Values estimated by a neural network for possibly hypothetical materials.

Calculations on the (0001) surface of BaCd3SbAsF2 in P-3 with ML-r2SCAN+rVV10 yield a γ_surf of 0.53 J/m^2.